# Neural-network predictions for materials that may not exist

| formula | symmetry | theory | remark | predicted VBM–CBM gap [eV] |
|---|---|---|---|---|
| RbNi₁₈Be₁₇S₃₅Cl | Pm, #6 | ML-HSEsol | - | 1.25 |
| MgSc2S4 | C2/m | ML-HSE06 hybrid DFT | - | 2.34 |
| AgCaAs | P4/nmm | ML-HSE06 hybrid DFT | - | 0.39 |
| Ba3La7Cr7Sn3O30 | P1 | ML-HSE06 hybrid DFT | - | 3.82 |
| CaCu4Ge2P14 | R3m | ML-DD-r2SCANH with spin-orbit coupling | - | 0.83 |
| NdB₂P₃Ir₆Rh₃ | P4mm, #99 | ML-HSE06 hybrid DFT | 4f levels left out | 0.00 |
| Sr2YLaS4 | P2/m | ML-HSE06 hybrid DFT | - | 0.00 |
| K₂AgAuCl₆ | I4/mmm, #139 | ML-HSE06 hybrid DFT | - | 0.91 |
| Cu₈Ga₇MnO₁₆ | P1, #1 | ML-HSE06 hybrid DFT | - | 0.75 |
| Gd₂MgO₄ | Pnma, #62 | ML-HSE06 hybrid DFT | - | 5.06 |
| Na₂LaAcS₄ | P2/m, #10 | ML-HSE06 hybrid DFT | - | 3.35 |
| Ra4Zr3O10 | Pbca | ML-HSE06 hybrid DFT | - | 4.89 |
| Li₁₂H₂₄NiO₂ | P1̄, #2 | ML-HSE06 hybrid DFT | - | 3.09 |
| K₂OsO₂F₄ | I4/mmm, #139 | ML-HSE06 hybrid DFT | - | 3.18 |
| Na₃Si₂B₃O₉ | Pnma, #62 | ML-GW (G₀W₀@r2SCAN) | - | 7.55 |
| zinc-blende Ge₀.₅Sn₀.₅ | - | ML-GW (G₀W₀@r2SCAN) | - | 0.31 |